{"formula": "F-43m BN(110) on P4/ncc Sr3SiO5(100)", "xc": "ML-r2SCAN+rVV10 with HSE06 band edges", "valence band offset Ev(BN) − Ev(Sr3SiO5) [eV]": -1.3}
{"formula": "I4/mmm Rb2HgO2(001) on Fd-3m Ge(110)", "xc": "ML-r2SCAN+rVV10 with HSE06 band edges", "valence band offset Ev(Rb2HgO2) − Ev(Ge) [eV]": -0.7}
{"formula": "R-3c Al2O3(01-12) on R-3c Al2O3(11-23)", "xc": "ML-r2SCAN+rVV10 with HSE06 band edges", "valence band offset Ev(film) − Ev(substrate) [eV]": 0.3}
{"formula": "F-43m InSb(111)A on Fd-3m Si(100)", "xc": "ML-r2SCAN+rVV10 with HSE06 band edges", "valence band offset Ev(InSb) − Ev(Si) [eV]": 0.4}
{"formula": "ilmenite-type CaSnO3(01-12) on monoclinic TiS3(001)", "xc": "ML-r2SCAN+rVV10 with HSE06 band edges", "valence band offset Ev(CaSnO3) − Ev(TiS3) [eV]": -1.1}
{"formula": "P4/nmm ThOTe(001) on P21/c Ba2TiO4(001)", "xc": "ML-r2SCAN+rVV10 with HSE06 band edges", "valence band offset Ev(ThOTe) − Ev(Ba2TiO4) [eV]": 0.3}
{"formula": "tetragonal BiOF(001) on TiO2(100) (P42/mnm), lattice match 2", "xc": "ML-r2SCAN+rVV10 with HSE06 band edges", "valence band offset Ev(BiOF) − Ev(TiO2) [eV]": -0.4}
{"formula": "P21/m PbTi3O7(001) on Fd-3m Si(110), fit 4", "xc": "ML-r2SCAN+rVV10 with HSE06 band edges", "valence band offset Ev(PbTi3O7) − Ev(Si) [eV]": -2.1}
{"formula": "cubic SnTe(100) on HfO2(010) (Pbca)", "xc": "ML-r2SCAN+rVV10 with HSE06 band edges", "valence band offset Ev(SnTe) − Ev(HfO2) [eV]": 4.5}
{"formula": "rhombohedral CdCl2(0001) on tetragonal CuInSe2(103)", "xc": "ML-r2SCAN+rVV10 with HSE06 band edges", "valence band offset Ev(CdCl2) − Ev(CuInSe2) [eV]": -3.2}
{"formula": "P63/mmc BaAgSb(0001) on I-43d Bi4Ge3O12(100)", "xc": "ML-r2SCAN+rVV10 with HSE06 band edges", "valence band offset Ev(BaAgSb) − Ev(Bi4Ge3O12) [eV]": 3.5}
{"formula": "monoclinic Y2MoO6(100) on rhombohedral LaAlO3(01-12), lattice match 3", "xc": "ML-r2SCAN+rVV10 with HSE06 band edges", "valence band offset Ev(Y2MoO6) − Ev(LaAlO3) [eV]": -0.6}